Y2V2Si3O12 (I-42d) / ML-DFT-r2SCAN / specific heat at constant volume at 298 K 0.579 J/(g K)
monoclinic Ga2Pd5Te4 (Cm) / ML-r²SCAN+rVV10 / imaginary part of the interband dielectric function at 1.25 eV 29.6
rhombohedral Ni2Pd4TaY (R-3m) / ML-DFT-r2SCAN / reflectivity at 550 nm 54.3 %
hexagonal BaGaO2 (P63/mmc) / ML-DFT-r2SCAN / atomization energy per atom 4.82 eV/atom